Rough figures, taken from calculations and perturbed at random

theta-Al2O3 [C2/m], Hf on Al's site next to Mg on Al's site by approximate HSE06 -> E_C − ε(-1/-2) -0.1 eV